Estimates, from a fitted model

ML-estimated E_g [eV]
Mg3Bi4S9 | 1.29
Tl2HgGeS4 | 2.11
Bi0.5Sb1.5Se3 | 0.93
Ba2FeFO3 [#129] | 2.39
CsKSnI6 | 1.37
InSi0.2Ga0.8P2 [#216] | 1.92
BaPAgS4 | 3.26
SnIn6Te10 | 0.95
RbLuTe2 | 2.49
La2Ni2IrO7 | 0.64
Tl3PS3 | 2.02
RuSbS0.6P0.4 | 0.83
EuZn4Cu3O12 [Im-3] | 0.91
Na2B1.6Al0.4Se7 | 2.28
NaBi2Nb3O11 | 3.39
K2Ag3Bi3Se7 | 0.77
Ag2HgGeS4 | 1.82
Pd4SeBr6 [#44] | 1.36
Mo1.5Se1.5H9I3Cl4O4 | 1.85
Cd0.96Hg0.04S | 2.27
Tl0.7Na0.3InS2 | 2.22
NdMoO4 | 1.40
Ga5Br9 | 3.86
Ba4C0.9Ge0.1N4 [#62] | 1.85